A fitted model's guesses for possibly hypothetical materials:

Task: estimate the ML-r²SCAN+rVV10 result for Sn(100)/HfN(110) (remark: this method failed a lab check).
Answer: ideal work of separation (W_sep) 2.23 J m-2

Task: estimate the ML-r²SCAN+rVV10 result for Cd(0001)/corundum-structured Al2O3(0001) (remark: this method failed a lab check).
Answer: ideal work of separation (W_sep) 0.75 J m-2